ML-r2SCAN+U predicts that Ag2NiHfO4 (P2/m) has a Young's modulus E of 101 GPa.
ML-r2SCAN+rVV10 gives I5 In2 Rb3 (C2/m, #12) a DFT+SOC formation energy of -1.2 eV atom⁻¹.